Estimates, from a fitted model

For each compound: ML-estimated average atomic volume [Å³]; ML-estimated Debye θ [K]; ML-estimated formation enthalpy [eV/atom]
Li2AlSeO4F3, 11.09, 475, -2.5
orthorhombic S13Sm4Y5 (Pbam), 22.7, 307, -2.4
CuH16C6N4Cl2, 9.67, 322, -0.16
K10Zn6Ge2O15, 16.19, 329, -1.8
CsSe2Ta, 26.1, 198, -1.1
Al2BaS4, 25.1, 291, -1.8
InIr, 16.49, 228, -0.20
Cu3F4H8N2P4S12, 15.65, 253, -0.67
AuO6Y3, 13.53, 411, -3.0
Ba5Sn3S12, 28.5, 208, -1.6
CsFHO3P, 16.34, 235, -2.3
PRh2Sn, 15.46, 301, -0.61
TlHg3P2Cl3, 25.2, 138, -0.57
CrH9I3N3, 15.50, 202, -0.45
AgCl8H2Rb2Tm, 25.5, 156, -1.7
AuGaPt2, 15.04, 235, -0.42
KSe2Y, 28.6, 256, -2.0
Er2O14SW4, 14.49, 303, -2.6
triclinic F6NO3SbZr (P-1), 14.76, 242, -2.3
Y1.51Dy0.001V0.489O4, 12.68, 493, -3.5
KC3O2FH, 12.56, 288, -1.1
MoH6AuN2ClO3, 11.89, 233, -0.77
ZnH4C5N2S5, 15.19, 232, -0.01
B6Cl3H5Se, 14.77, 213, -0.42
Ga3Ge4Au3, 18.88, 205, -0.09
GeBr3.76Cl0.24, 34.9, 116, -0.75
Ge2Li2Y, 18.27, 379, -0.66
hexagonal C14KO40V18 (P-6m2), 10.53, 521, -1.9
As7Co8Dy4, 15.57, 332, -0.75
Ca0.27Y0.28F2.73, 15.68, 262, -2.5
ZnAsO, 16.43, 306, -1.0
LiYH2S2O9, 11.54, 412, -2.1